Q: What does ML-r2SCAN+rVV10 with HSE06 band edges give for Nb(110)/antifluorite-type Li2O(110)?
A: The electron barrier height is 2.59 eV.

Q: What does ML-r2SCAN+rVV10 give for the (01-12) surface of SrMg2As2 in P-3m1?
A: The specific surface energy is 0.84 J/m².

Q: What does ML-r2SCAN+rVV10 give for Y2ScPt6Se4O in Cm, no. 8?
A: The shear elastic modulus is 34.9 GPa.

Task: estimate the ML-r2SCAN+rVV10 with HSE06 band edges result for C on P's site in Ba3In2P4 in C2/c (in the growth that favours it most) (remark: further charges may be stable).
Answer: energy of defect formation with the Fermi level at the gap centre 2.96 eV